Values estimated by a neural network for known or invented materials

When the Ti3AlC2/β-Ga2O3(001) contact is calculated with ML-r²SCAN, the interfacial energy is -3.28 J/m2.
When the NbRh/Si(111) contact is calculated with ML-r²SCAN, the interfacial energy is -0.69 J/m2.
When the W5Si3/Si(001) contact, with interfacial Ca is calculated with ML-r²SCAN, the interfacial energy is 1.20 J/m2.
We ran ML-r²SCAN on YGa6 on CdSe(10-10) and found that its interfacial energy is -0.43 J/m2.